Surrogate-model predictions

At the surrogate r2SCAN+rVV10 level, Fm-3m Pd (110) with a Fd-3m YIr<sub>2</sub> (100) overlayer shows an interface separation energy of 4.3 J/m².
According to surrogate r2SCAN+rVV10, Pm-3m AuZn (100) with a Pm-3m HoHg (110) overlayer has an interface separation energy of 2.5 J/m².
At the surrogate r2SCAN+rVV10 level, P6<sub>3</sub>/mmc MnAs (10-10) with a Pm-3m ScAl<sub>3</sub> (100) overlayer shows an interface separation energy of 1.8 J/m².
According to surrogate r2SCAN+rVV10, Fm-3m KCl(100) on Pm-3m Ca3BiN(100) has an interface separation energy of 0.4 J/m².
At the surrogate r2SCAN+rVV10 level, Fm-3m Rb<sub>2</sub>SnCl<sub>6</sub> (111) with an I4/m Nb<sub>4</sub>N<sub>5</sub> (100) overlayer (remark: this method failed a lab check: work of separation) shows an interface separation energy of 1.5 J/m².
According to surrogate r2SCAN+rVV10, Fd-3m LaMg2(110) on Fm-3m Au(110) has an interface separation energy of 3.2 J/m².
At the surrogate r2SCAN+rVV10 level, Pm-3m LaSn3(110) on Pm-3m CsPbCl3(110) (remark: this method failed a lab check: work of separation) shows an interface separation energy of 0.7 J/m².
According to surrogate r2SCAN+rVV10, Cmcm ScSi (001) with a P4/mmm MnIr (112) overlayer has an interface separation energy of 3.8 J/m².